Estimates, from a fitted model

For each compound: ML-estimated stiffness coefficient C11 [GPa]; ML-estimated formation enthalpy [eV/at.]; ML-estimated modulus of compression [GPa]; ML-estimated thermal conductivity k [W/(m K)]; ML-estimated atomic volume [Å³]
K2Pt0.92Zn0.08Br6 22 -1.2 15.0 0.64 30.5
F2 6.3 -0.22 4.01 2.33 15.15
LaTa 90 0.11 65 12.9 26.8
Sc0.04Bi1.96Te3 70 -0.19 34.2 1.31 33.6
RuGa6 (P4/nbm, No. 125) 150 -0.25 87 10.5 17.64
YRbF4 90 -4.0 48.5 2.52 16.74
LaSr12O4 36 -1.4 21.3 1.13 39.9
Rh0.8O0.2Te1.95 140 -0.44 89 5.7 23.1
VAlO4 250 -2.8 120 4.45 11.49
NaCoSi 150 -0.25 43.0 17.6 17.14
CoAlHf 220 -0.54 148 11.6 15.54
WSmKO5 150 -2.8 84 1.56 14.80
Sb2As 110 -0.03 43.2 9.9 27.1
Nb0.9Si0.1 270 -0.18 181 11.9 17.58
KCsCl2 38 -2.3 17.1 1.38 34.9
DySbO4 290 -2.7 162 5.6 12.74